Surrogate-model predictions

Formula  Symmetry  System  Theory  Binding energy in the neutral charge state [eV]
bixbyite In2O3  Ia-3  C_In-Mo_In pair  surrogate HSE06  0.74